Rough figures, taken from calculations and perturbed at random

## monoclinic hafnium(IV) oxide, tantalum substituting for hafnium complexed with sulfur substituting for oxygen
approximate HSE06 results
remark: S_O–Ta_Hf(+5) may not be converged; the host may rearrange around S_O–Ta_Hf(+5); a level of S_O–Ta_Hf may be missing
binding energy of the complex ((S<sub>O</sub>-Ta<sub>Hf</sub>)[5+] formed from S<sub>O</sub>[4+] + Ta<sub>Hf</sub>[+], positive means attraction): -0.43 eV

## β-trisilicon tetranitride, nitrogen-site vacancy complexed with hafnium substituting for silicon
approximate HSE06 results
charge-state transition level (−/2−) referenced to the VBM: 4.68 eV

## baddeleyite (zirconium(IV) oxide), nitrogen substituting for oxygen complexed with magnesium substituting for zirconium
approximate HSE06 results
charge-state transition level (0/3−) referenced to the VBM: 2.34 eV

## α-Al2O3 [R-3c], C on O's site next to Zr on Al's site
approximate HSE06 results
charge-state transition level (3+/2+) referenced to the VBM: 2.37 eV